# Learned estimates of DFT results for real and hypothetical materials

With ML-r²SCAN+U and HSE06, we obtain for SnOF₃ (P2₁2₁2₁, orthorhombic) a magnitude of the hydrostatic piezoelectric coefficient dh of 0.00 pC/N.
Calculations on Bi₃BS₆ (R3m, rhombohedral) with ML-r²SCAN+rVV10 and r²SCAN yield a magnitude of the hydrostatic piezoelectric coefficient dh of 8.99 pC/N.
With ML-r²SCAN, we obtain for Na₃MoO₃F₃ (R3, rhombohedral) a magnitude of the hydrostatic piezoelectric coefficient dh of 4.24 pC/N.
With ML-r²SCAN, we obtain for Ba₃Si₆O₉N₄ (P3, trigonal) a magnitude of the hydrostatic piezoelectric coefficient dh of 0.43 pC/N.
Calculations on AgGeBO₄ (I-4, tetragonal) with ML-r²SCAN yield a magnitude of the hydrostatic piezoelectric coefficient dh of 0.00 pC/N.
Calculations on Cu₂MgGeSe₃S (Cm, monoclinic) with ML-r²SCAN yield a magnitude of the hydrostatic piezoelectric coefficient dh of 0.47 pC/N.
With ML-r²SCAN, we obtain for PbHfO₄ (I4₁md, tetragonal) a magnitude of the hydrostatic piezoelectric coefficient dh of 0.32 pC/N.
With ML-r²SCAN, we obtain for Sn5ZrMn4O15 (Cmm2) a magnitude of the hydrostatic piezoelectric coefficient dh of 2.52 pC/N.
Calculations on Ca₄Sb₂Te (I-42d, tetragonal) with ML-r²SCAN+rVV10 and r²SCAN yield a magnitude of the hydrostatic piezoelectric coefficient dh of 0.00 pC/N.
Calculations on Y₄ThTaAs₃O₁₈ (R3c, rhombohedral) with ML-r²SCAN yield a magnitude of the hydrostatic piezoelectric coefficient dh of 0.90 pC/N.
Calculations on Ba(O2)2Cl2 (Pca21) with ML-r²SCAN+rVV10 and HSE06 yield a magnitude of the hydrostatic piezoelectric coefficient dh of 1.27 pC/N.
Calculations on Cu₂InGaTe₄ (I-4, tetragonal) with ML-r²SCAN+rVV10 and r²SCAN yield a magnitude of the hydrostatic piezoelectric coefficient dh of 0.00 pC/N.
With ML-r²SCAN, we obtain for SrCu₂SiS₄ (I-42m, tetragonal) a magnitude of the hydrostatic piezoelectric coefficient dh of 0.00 pC/N.
With ML-r²SCAN+rVV10 and r²SCAN, we obtain for ordered ZnSe₀.₇₅S₀.₂₅ (R3m, rhombohedral) a magnitude of the hydrostatic piezoelectric coefficient dh of 0.24 pC/N.
Calculations on FePtNbO₆ (P4₂nm, tetragonal) with ML-r²SCAN+U and HSE06 yield a magnitude of the hydrostatic piezoelectric coefficient dh of 1.65 pC/N.
With ML-r²SCAN, we obtain for LaSc3(AlO3)4 (R32) a magnitude of the hydrostatic piezoelectric coefficient dh of 0.52 pC/N.